{"formula": "(010)-oriented Sn2HfS4 surface", "sg": "Pbam, #55", "case": "from the bulk band edges", "xc": "ML-HSE06", "ionization energy [eV]": 5.3}
{"formula": "Ga6MoO12", "sg": "R-3", "case": "(0001) surface, from the bulk band edges", "xc": "ML-r2SCAN", "ionization energy [eV]": 7.7}
{"formula": "(101)-oriented VO surface", "sg": "Pmmn, #59", "case": "from the bulk band edges", "xc": "ML-r2SCAN+U", "ionization energy [eV]": 2.2}
{"formula": "(001)-oriented MgCaSi surface", "sg": "P4/nmm, #129", "case": "from the bulk band edges", "xc": "ML-HSE06", "ionization energy [eV]": 2.3}
{"formula": "Ra3H3ICl2O3", "sg": "Pnma", "case": "(100) surface, from the bulk band edges", "xc": "ML-HSE06", "ionization energy [eV]": 6.5}
{"formula": "(001)-oriented GdCs3As2S8 surface", "sg": "C2/c, #15", "case": "from the bulk band edges", "xc": "ML-r2SCAN+rVV10", "ionization energy [eV]": 5.0}
{"formula": "(100)-oriented Ga2Cu2O5 surface", "sg": "Cmc2_1, #36", "case": "from the bulk band edges", "xc": "ML-r2SCAN", "ionization energy [eV]": 6.2}
{"formula": "(010)-oriented PSSe surface", "sg": "C2/m, #12", "case": "from the bulk band edges", "xc": "ML-r2SCAN+rVV10", "ionization energy [eV]": 5.1}
{"formula": "(100)-oriented NbSe4 surface", "sg": "C2/c, #15", "case": "from the bulk band edges", "xc": "ML-r2SCAN+rVV10", "ionization energy [eV]": 4.7}
{"formula": "La2Si2O7", "sg": "C2/m", "case": "(111) surface, from the bulk band edges", "xc": "ML-r2SCAN", "ionization energy [eV]": 5.9}
{"formula": "(10-1)-oriented TiBa2Se4 surface", "sg": "P2_1/m, #11", "case": "from the bulk band edges", "xc": "ML-r2SCAN+rVV10", "ionization energy [eV]": 4.5}
{"formula": "(001)-oriented LuOF surface", "sg": "P4/nmm, #129", "case": "from the bulk band edges", "xc": "ML-HSE06", "ionization energy [eV]": 8.7}